Machine-learning estimates, not calculations

When Ca on Ga's site next to W on Ga's site in beta-Ga2O3 (C2/m) is calculated with ML-DFT-HSE06 (remark: shallow levels aren't counted), the (+/2+) level relative to the valence band maximum is 2.21 eV.